These calculated values have been blurred a little, so none is exact

## zinc-blende GaAs (space group F-43m), interstitial Hf diffusion, singly positive, unpaired electrons: 3
approximate HSE06 hybrid DFT results
remark: The search reached its limit of time before it had tried every likely hop, so a lower path is likelier than usual; If the spin changes on the way, to 1 unpaired electrons, the barrier in r2SCAN could be as low as 0.88 eV
3D migration energy barrier Em: 1.86 eV